# Values estimated by a neural network for possibly hypothetical materials

monoclinic In4SH4I5 (P2, #3) was studied in ML-r2SCAN+rVV10, where its compression modulus equals 12.2 GPa.